The numbers that follow are not calculations or measurements: all are machine-learned estimates of what the specified method would give. Some random noise has been added.

The surrogate HSE number for the trap binding energy (last interstitial only, all species neutral, positive if trapped) of a monovacancy with one P substituted in its first shell in silicon (Si) after capturing the Co interstitial is 4.0 eV.
In surrogate HSE, the interstitial trapping energy (energy before capture minus energy after, neutral charge states throughout) associated with an interstitial Pt atom attached to the Al4V cluster in diamond cubic silicon (Fd3̄m, No. 227) is 3.17 eV.
Going by surrogate r²SCAN, the dopant segregation energy (best interface site relative to the semiconductor interior, negative if the interface is preferred) for an interstitial Cl atom at the Ge (111) face beneath a layer of NbO (remark: an idealized interface) should be about -3.9 eV.
We report the surrogate r²SCAN segregation energy per dopant atom for an interface between VSi₂ and Ge (100) containing an extra Pt atom between lattice sites (remark: an idealized interface) as -3.3 eV.
The entry for the Mn interstitial sitting between the Sc₃Si₅ film and the Ge (100) surface (remark: an idealized interface) records the surrogate r²SCAN dopant segregation energy (positive if the dopant prefers the semiconductor interior to every interface site) as -3.6 eV.
The value we adopt for the surrogate HSE pairing energy (positive means attraction) for neutral pair from neutral constituents of a nickel-on-silicon substitution neighboring a phosphorus-on-oxygen substitution in ZrSiO4 (I41/amd) is 3.4 eV.
This section concerns Ni(Ge)-Na(i) in zinc-blende Si0.5Ge0.5 (No. 216, ordered alloy phase), whose binding energy (positive if they attract) (between neutral defects) in surrogate HSE is about 1.23 eV.
The surrogate HSE binding energy (positive if they attract) (between neutral defects) for the W–Co complex (Wᵢ–Coᵢ) in tetragonal tin monoxide is about 1.1 eV.
We consider Au (111) deposited over Mg at a coverage of 0.92 ML on NbC (110) (remark: not checked against measurements), for which the surrogate r²SCAN relaxed separation energy per unit area is about 2.79 J m-2.
For the interfacial dopant segregation energy for an interstitial B atom at an interface site in the Y₃Si₅/SiGe (100) stack (remark: an idealized interface), the surrogate r²SCAN value is -3.66 eV.
What does surrogate HSE give for the binding energy (positive if they attract) (between neutral defects) of the complex formed by vanadium in an interstitial position and a palladium-on-silicon substitution in zincblende Si0.5Ge0.5 (chemically ordered alloy)? 1.73 eV.
